formula; symmetry; method; remark; result
FeNbCl6; C2/c, no. 15; ML-r2SCAN+U+rVV10; -; CBM effective mass 5.9 mₑ
GdRu2; Fd-3m, no. 227; ML-r2SCAN; -; free-carrier plasma frequency 4.22 eV
Na4SiO4; P-421c, no. 114; ML-r2SCAN+U; -; CBM effective mass 0.47 mₑ
LiP3H2; R-3, no. 148; ML-r2SCAN; -; CBM effective mass 0.73 mₑ
a-NbO1.02N0.98; -; ML-r2SCAN; a learned potential made the glass; static k value 28.9
Ba5Y2Al6Zn2O19; C2, no. 5; ML-r2SCAN; -; estimated E_g 4.28 eV
α-Pt2Si(101) contact to cubic barium telluride (100); -; ML-r2SCAN+rVV10 with HSE06 band edges; this method failed a lab check; n-type SBH 0.79 eV
orthorhombic Sr3GeO(100) covered by fcc aluminum(111); -; ML-r2SCAN+rVV10; this method failed a lab check; work of interfacial separation 1.00 J/m²